compound, symmetry, theory, 650 nm reflectance [%]
intermetallic La8In8Ag3Sn, Cc, ML-DFT-r2SCAN, 55.9